ML-r2SCAN shifted to the HSE06 gap gives RhP$_{4}$N$_{7}$ (space group Pmn2$_{1}$) a refractive index at 589 nm of 2.3. ML-r2SCAN shifted to the HSE06 gap predicts that K$_{2}$MnCoSi$_{3}$H$_{10}$ (space group P$\bar{3}$m1) has a refractive index at 589 nm of 2.1. ML-r2SCAN+rVV10 shifted to the HSE06 gap gives C38H8F20Mo2P2O8 (space group P-1) a refractive index at 589 nm of 1.9. ML-r2SCAN+rVV10 shifted to the HSE06 gap gives K2NiS2 (space group Ibam) a refractive index at 589 nm of 2.2.